Predictions of a model fitted to DFT for possibly hypothetical materials.

ML-r²SCAN+rVV10 with HSE06 band edges run on monolayer BiOBr on Ta2Se (remark: this method failed a lab check) finished: barrier height Φ_Bn = -0.41 eV
ML-r²SCAN+rVV10 with HSE06 band edges run on monolayer WSSe (Se side down) on HfTe2 (remark: this method failed a lab check) finished: barrier height Φ_Bn = 1.53 eV
ML-r²SCAN+rVV10 with HSE06 band edges run on monolayer PtTe2 on V(110) (remark: this method failed a lab check) finished: barrier height Φ_Bn = 1.06 eV
ML-r²SCAN+rVV10 with HSE06 band edges run on GeS monolayer in contact with NbN (100) (remark: this method failed a lab check) finished: barrier height Φ_Bn = 0.57 eV
ML-r²SCAN+rVV10 with HSE06 band edges run on monolayer HfSe2 on Pt(100) (remark: this method failed a lab check) finished: barrier height Φ_Bn = 0.49 eV
ML-r²SCAN+rVV10 with HSE06 band edges run on monolayer GeSe on TiC(100) (remark: this method failed a lab check) finished: barrier height Φ_Bn = 1.25 eV
ML-r²SCAN+rVV10 with HSE06 band edges run on monolayer MoSe2 on Ag(100) (remark: this method failed a lab check) finished: barrier height Φ_Bn = 0.53 eV
ML-r²SCAN+rVV10 with HSE06 band edges run on SnSe monolayer in contact with Ga (010) (remark: this method failed a lab check) finished: barrier height Φ_Bn = 0.71 eV
ML-r²SCAN+rVV10 with HSE06 band edges run on HfS2 monolayer in contact with Pt3Sn (111) (remark: this method failed a lab check) finished: barrier height Φ_Bn = 0.44 eV
ML-r²SCAN+rVV10 with HSE06 band edges run on WS2 monolayer in contact with VTe2 (remark: this method failed a lab check) finished: barrier height Φ_Bn = 1.06 eV
ML-r²SCAN+rVV10 with HSE06 band edges run on MoTe2 monolayer in contact with 1T-TaS2 (remark: this method failed a lab check) finished: barrier height Φ_Bn = 1.16 eV
ML-r²SCAN+rVV10 with HSE06 band edges run on PtTe2 monolayer in contact with ZrN (100) (remark: this method failed a lab check) finished: barrier height Φ_Bn = 0.60 eV
ML-r²SCAN+rVV10 with HSE06 band edges run on SnS2 monolayer in contact with Ag (100) (remark: this method failed a lab check) finished: barrier height Φ_Bn = 0.15 eV
ML-r²SCAN+rVV10 with HSE06 band edges run on HfS2 monolayer in contact with Ag (110) (remark: this method failed a lab check) finished: barrier height Φ_Bn = 0.23 eV
ML-r²SCAN+rVV10 with HSE06 band edges run on monolayer PtTe2 on CoSi2(111) (remark: this method failed a lab check) finished: barrier height Φ_Bn = 0.87 eV
ML-r²SCAN+rVV10 with HSE06 band edges run on WSSe monolayer (S side down) in contact with Ti2CCl2 (remark: this method failed a lab check) finished: barrier height Φ_Bn = 0.72 eV
ML-r²SCAN+rVV10 with HSE06 band edges run on monolayer MoSSe (Se side down) on AuAl2(111) (remark: this method failed a lab check) finished: barrier height Φ_Bn = 0.73 eV
ML-r²SCAN+rVV10 with HSE06 band edges run on HfSe2 monolayer in contact with RuAl (110) (remark: this method failed a lab check) finished: barrier height Φ_Bn = 0.29 eV
ML-r²SCAN+rVV10 with HSE06 band edges run on α-In2Se3 monolayer (tetrahedral In down) in contact with Al (110) (remark: this method failed a lab check) finished: barrier height Φ_Bn = 0.15 eV
ML-r²SCAN+rVV10 with HSE06 band edges run on SnSe monolayer in contact with graphite (remark: this method failed a lab check) finished: barrier height Φ_Bn = 1.34 eV
ML-r²SCAN+rVV10 with HSE06 band edges run on monolayer SnSe2 on Cu(110) (remark: this method failed a lab check) finished: barrier height Φ_Bn = 0.22 eV
ML-r²SCAN+rVV10 with HSE06 band edges run on monolayer WSSe (S side down) on Ca2N (remark: this method failed a lab check) finished: barrier height Φ_Bn = 0.49 eV
ML-r²SCAN+rVV10 with HSE06 band edges run on monolayer BiOCl on Co(10-10) (remark: this method failed a lab check) finished: barrier height Φ_Bn = -0.36 eV
ML-r²SCAN+rVV10 with HSE06 band edges run on TiS3 monolayer in contact with Pb (100) (remark: this method failed a lab check) finished: barrier height Φ_Bn = 0.20 eV
ML-r²SCAN+rVV10 with HSE06 band edges run on α-In2Se3 monolayer (tetrahedral In down) in contact with TiS2 (remark: this method failed a lab check) finished: barrier height Φ_Bn = 1.35 eV
ML-r²SCAN+rVV10 with HSE06 band edges run on PdSe2 monolayer in contact with Ta (110) (remark: this method failed a lab check) finished: barrier height Φ_Bn = 1.17 eV
ML-r²SCAN+rVV10 with HSE06 band edges run on PbI2 monolayer in contact with NbSe2 (remark: this method failed a lab check) finished: barrier height Φ_Bn = 1.51 eV
ML-r²SCAN+rVV10 with HSE06 band edges run on monolayer Bi2Te3 on IrTe2 (remark: this method failed a lab check) finished: barrier height Φ_Bn = -0.25 eV
ML-r²SCAN+rVV10 with HSE06 band edges run on MoSSe monolayer (Se side down) in contact with NbS2 (remark: this method failed a lab check) finished: barrier height Φ_Bn = 1.84 eV
ML-r²SCAN+rVV10 with HSE06 band edges run on GaSe monolayer in contact with Au (111) (remark: this method failed a lab check) finished: barrier height Φ_Bn = 1.03 eV
ML-r²SCAN+rVV10 with HSE06 band edges run on HfSe2 monolayer in contact with Mg (0001) (remark: this method failed a lab check) finished: barrier height Φ_Bn = 0.19 eV
ML-r²SCAN+rVV10 with HSE06 band edges run on α-In2Se3 monolayer (tetrahedral In down) in contact with NbS2 (remark: this method failed a lab check) finished: barrier height Φ_Bn = 1.38 eV